{"formula": "Li2InGaSe4", "sg": "Pmm2", "case": "(021) face", "xc": "ML-r²SCAN+rVV10", "IP [eV]": 5.95}
{"formula": "Zn3Cr12Pt4", "sg": "Pm-3n", "case": "(100) face", "xc": "an ML model of the study of adsorption in HSE06+D4 (starting from r²SCAN's structures)", "HSE06+D4 adsorption energy of chlorine [eV]": -2.21}
{"formula": "Li3VSe4", "sg": "I-42m", "xc": "ML-r²SCAN+rVV10", "estimated band gap Eg [eV]": 1.49}
{"formula": "fcc platinum", "case": "dilute Ge solute", "xc": "ML-DFT-r2SCAN", "heat of solution with respect to the pure elemental solute [eV]": -0.72}
{"formula": "amorphous SiO2/HfO2 with a mixed-oxide dipole layer (75% Na, 25% La)", "xc": "ML-DFT-r2SCAN", "remark": "a learned potential made the glass; this method failed a lab check; the HfO2 is largely crystalline", "gate threshold voltage shift [V]": -1.415}
{"formula": "melt-quenched amorphous Sn-In-W-O (cation ratio Sn:In:W = 68:22:10)", "xc": "ML-r²SCAN+rVV10", "remark": "a learned potential made the glass", "Young's modulus (Y) [GPa]": 115}
{"formula": "Cmcm TiSi2(010) on Pmn21 Cu3PSe4(110)", "xc": "ML-r²SCAN+rVV10", "remark": "this method failed a lab check", "work of separation [J/m^2]": 1.82}
{"formula": "Pt3Sn(111)–monolayer bismuth oxybromide interface", "xc": "ML-r²SCAN+rVV10 with HSE06 band edges", "remark": "this method failed a lab check", "φBn [eV]": 0.09}